Estimates, from a fitted model

Columns: ML-estimated thermionic work function [electronvolts]; ML-estimated volume modulus [GPa]; ML-estimated shear modulus G [GPa]; ML-estimated Debye temperature [K]; ML-estimated volume per atom [Å³]
La0.09Ni6Sr0.91 = 3.66 123 58 361 13.98
Pt3Ge = 5.21 229 59 237 14.82
SnAs2S6 = 5.13 18.9 13 209 23.7
CoBa = 2.25 20.3 7.9 127 33.7
Y2N = 2.83 95 50 373 20.4
Nb0.71Ti0.29S2 = 6.08 56 32 312 19.16
VGe2 = 4.64 135 110 492 14.89
Sb2Te2GaBrN4 = 5.06 33.6 20 208 22.3